Q: What does ML-r2SCAN+rVV10 give for a-Hf0.83Zr0.1Sc0.07O0.962N0.669 (remark: a learned potential made the glass)?
A: The energy of formation ΔEf is -2.88 eV/atom.

Task: estimate the ML-r2SCAN+rVV10 result for amorphous 29Al2O3–28.4TiO2–25.8TeO2–16.8SiO2 (mol%) (remark: a learned potential made the glass).
Answer: energy of formation ΔEf -2.74 eV/atom

Q: What does ML-r2SCAN+rVV10 give for a-Si0.83Ba0.17O0.515N0.877 (remark: a learned potential made the glass)?
A: The energy of formation ΔEf is -1.80 eV/atom.

Task: estimate the ML-r2SCAN+rVV10 result for a-Si86N10C4 (density 2.114 g/cm³) (remark: a learned potential made the glass).
Answer: energy of formation ΔEf 0.17 eV/atom

Q: What does ML-r2SCAN+rVV10 give for amorphous 43.5ZnO–41.5GeO2–11.4WO3–3.6In2O3 (mol%) (remark: a learned potential made the glass)?
A: The energy of formation ΔEf is -1.78 eV/atom.

Q: What does ML-r2SCAN+rVV10 give for a-As6Se45Te49 (remark: a learned potential made the glass)?
A: The energy of formation ΔEf is 0.10 eV/atom.

Task: estimate the ML-r2SCAN+rVV10 result for a-W61H27B12 (density 1.929 g/cm³) (remark: a learned potential made the glass).
Answer: energy of formation ΔEf 0.31 eV/atom

Q: What does ML-DFT-r2SCAN give for W25Zr52Al13Ir10 amorphous alloy (remark: a learned potential made the glass)?
A: The energy of formation ΔEf is -0.11 eV/atom.